Machine-learning estimates, not calculations

1. wolframite-type InTaO4 (−111) covered by Cr (110): surrogate r²SCAN+rVV10 (remark: this method failed a lab check: a work of adhesion's change between two substrates) interfacial work of separation 2.37 J/m²
2. V (110) (Im-3m) covered by CoGa3 (001) (P42/mnm): surrogate r²SCAN+rVV10 interfacial work of separation 3.95 J/m²